This document contains no calculations or measurements, only machine-learned estimates of what each named method would give. Some random noise has been added.

When a complex of the Sr-on-Sn substitution and an interstitial W atom at nearest-neighbour separation in rutile SnO2 is treated with estimated HSE06, the pair binding strength (energy by which the neutral pair lies below its separate neutral constituents) is 5.0 eV.
The estimated HSE06 data give the defect-pair binding energy (all species neutral, positive for attraction) for an extra Zr atom on the monolayer and one P atom in place of a host Mo atom in adjacent positions in the monolayer MoS2 lattice as about 3.4 eV.
For one Br atom in place of a host O atom paired with the B_i defect at nearest-neighbour distance in La2O3, the pair binding energy (neutral charge states, negative if unbound) at the estimated HSE06 level of theory is -0.3 eV.
With the estimated HSE06 functional, the neutral-pair binding energy (positive when the pair is more stable than its separate neutral parts) for substitutional S on the As site immediately neighbouring Ni occupying one B site in BAs (F-43m) works out to 1.3 eV.
The estimated HSE06 prediction for the binding energy (neutral pair relative to its separate neutral parts, positive if bound) of one Cr atom in an interstitial position and Ru at an interstitial site on neighbouring sites in bulk 2H-MoS2 is 1.3 eV.
Checked the estimated HSE06 defect-pair binding energy (all species neutral, positive for attraction) for a pair of adjacent defects in GaP comprising a single Sr atom replacing Ga and an interstitial Zn atom and got 2.3 eV.
Estimated defect binding energy (pair and separate parts all uncharged, positive means bound) for H on the O sublattice with the S_i defect as its nearest neighbour in SrTiO3 (estimated HSE06): about 3.2 eV.
The estimated HSE06 result for the binding energy (separated minus paired, all defects neutral) of the V_N defect in orthorhombic Si2N2O after capturing one Au atom in an interstitial position is about 4.1 eV.
The short answer is that the estimated HSE06 pairwise binding energy for Re occupying one Zn site with Au occupying one Zn site as its nearest neighbour in ZnTe (remark: all defects neutral) is about 1.92 eV.
Based on estimated HSE06, the pairing energy (isolated neutral defects minus neutral pair, positive if bound) for the Na interstitial and N at an interstitial site side by side in rock-salt MgO is estimated at about 5.25 eV.
Checked the estimated HSE06 neutral complex binding energy for a pair of adjacent defects in monolayer WS2 comprising one Si atom in place of a host S atom and a single Ti adatom and got 3.0 eV.
The estimated HSE06 functional places the neutral complex binding energy for monolayer MoSe2 with one As atom in place of a host Se atom sitting right next to a single Mg atom replacing Mo at 0.8 eV.
Note on the Pt_i defect with Au at an interstitial site as its nearest neighbour in β-Ga2O3 (remark: all defects neutral): pair binding energy with estimated HSE06 is 2.32 eV.
For the defect-defect binding energy for Fe on the Ge sublattice with a single Te atom replacing O as its nearest neighbour in GeO2 (P42/mnm) (remark: all defects neutral), the estimated HSE06 value is about 1.39 eV.
Within estimated HSE06, the pair binding strength (energy by which the neutral pair lies below its separate neutral constituents) for Sr on the In sublattice in the first coordination shell of the Cl_i defect in InGaAs2 (P-4m2) comes to 1.1 eV.
Note that the estimated HSE06 binding energy (cost of moving the two defects far apart, all species neutral) for O occupying one S site and the H_S substitutional defect side by side in monolayer WS2 is 0.43 eV.
